Estimates for ideal, clean interfaces

| crystal | method | remark | work per unit area to separate the interface into two free surfaces [J m-2] |
|---|---|---|---|
| W2C (111) (Pbcn) on a ZrSiS (001) (P4/nmm) substrate | surrogate r2SCAN+rVV10 | - | 2.1 |
| Pnnm NiSb2(101) on Cmcm NbB(010) | surrogate r2SCAN+rVV10 | - | 3 |
| P42/nmc HfO2(001) on I-42d ZnCN2(110) | surrogate r2SCAN+rVV10 | - | 0.7 |
| Pt (100) (Fm-3m) on a GaAs (111)B (F-43m) substrate | surrogate r2SCAN+rVV10 | this method failed a lab check: work of separation | 3.1 |
| Im-3m K(100) on P-43m Cu3TaS4(100) | surrogate r2SCAN+rVV10 | this method failed a lab check: work of separation | 1 |
| Pt (100) (Fm-3m) on a LaCuOS (001) (P4/nmm) substrate | surrogate r2SCAN+rVV10 | this method failed a lab check: work of separation | 2.7 |
| NbRh3 (111) (Pm-3m) on a KI (110) (Fm-3m) substrate | surrogate r2SCAN+rVV10 | this method failed a lab check: work of separation | 0.9 |
| Ti3AlC2 (0001) (P63/mmc) on an Al (110) (Fm-3m) substrate | surrogate r2SCAN+rVV10 | - | 3.4 |